The room-temperature ML-estimated energy gap for Fe0.03Eu0.97Pd3S4 is approximately 1.33 eV.

By comparison, the ML-estimated band-gap energy of Na0.5Li0.5VCuO4 is 1.8 eV.

Parameter used for CuK0.8Se — ML-estimated band gap: 1.05 electron volts

Similarly, the ML-estimated band gap of BaAg0.4Au1.6S2 is 2.3 eV.